Machine-learning estimates, not calculations

Compound	Functional	Remark	Result
Os(0001)/YTaO4(010) interface	ML-r2SCAN+rVV10	this method failed a lab check: a work of adhesion's change between two substrates	ideal work of separation (W_sep) 0.88 J/m²
P-6m2 WN(10-10) on P63mc CdSe(0001)A	ML-r2SCAN+rVV10	this method failed a lab check: work of separation	separation work 0.42 J/m²
film of cubic La(100) on Zr5Si3(10-10)	ML-r2SCAN+rVV10	-	separation work 2.53 J/m²
film of TiSi2(001) [Cmcm] on Y4C5(110)	ML-r2SCAN+rVV10	-	separation work 2.29 J/m²
Pd(001)/V-ended SrVO3(001) interface	ML-r2SCAN+rVV10	this method has passed no lab check, and failed one on pairs that react	ideal work of separation (W_sep) 1.69 J/m²
Re(0001)/TiSi(210) interface	ML-r2SCAN+rVV10	this method has passed no lab check, and failed one on pairs that react	ideal work of separation (W_sep) 4.23 J/m²
film of SrZn2P2(0001) on Sr3P2O8(0001)	ML-r2SCAN+rVV10	-	separation work 0.53 J/m²
Pm-3m LaCd(110) on Fm-3m ZrN(100)	ML-r2SCAN+rVV10	-	separation work 1.83 J/m²
film of Pd2Ge(10-10) on PaIr3(111)	ML-r2SCAN+rVV10	-	separation work 3.48 J/m²
film of Ga2Te5(100) on Cu2CdSiSe4(010)	ML-r2SCAN+rVV10	-	separation work 0.31 J/m²
film of AlB2(10-12) on Na(110)	ML-r2SCAN+rVV10	-	separation work 1.41 J/m²
Al(001)/N-ended Ta2N(−12−11) interface	ML-r2SCAN+rVV10	this method has passed no lab check, and failed one on pairs that react	ideal work of separation (W_sep) 2.75 J/m²
film of CaAg(010) on TlF(100)	ML-r2SCAN+rVV10	this method failed a lab check: work of separation	separation work 0.57 J/m²
film of HfB12(110) on Ta3B2(110)	ML-r2SCAN+rVV10	-	separation work 5.62 J/m²
film of orthorhombic BiVO4(001) on Li2PdO2(001)	ML-r2SCAN+rVV10	-	separation work 0.95 J/m²
film of Nb3B2(110) on SrHg(110)	ML-r2SCAN+rVV10	-	separation work 2.25 J/m²
film of monoclinic MoO2(100) on ε-GaSe(0001)	ML-r2SCAN+rVV10	this method failed a lab check: work of separation	separation work 0.34 J/m²
TiN(001)/Sc-ended ScB2(11−21) interface	ML-r2SCAN+rVV10	this method has passed no lab check, and failed one on pairs that react	ideal work of separation (W_sep) 1.35 J/m²
film of AgScO2(0001) on MgF2(110)	ML-r2SCAN+rVV10	-	separation work 0.36 J/m²
film of MoC(10-10) on Li2Se(110)	ML-r2SCAN+rVV10	this method failed a lab check: work of separation	separation work 0.73 J/m²
I-42d CuAlS2(101) on C2/c GdNbO4(110)	ML-r2SCAN+rVV10	-	separation work 1.32 J/m²
film of CdF2(111) on RbLuO2(10-14)	ML-r2SCAN+rVV10	-	separation work 0.87 J/m²
film of LaFeO3(110) on LaGaO3(110)	ML-r2SCAN+rVV10	-	separation work 3.25 J/m²
film of HgCdO2(100) on CaSO4(001)	ML-r2SCAN+rVV10	-	separation work 0.47 J/m²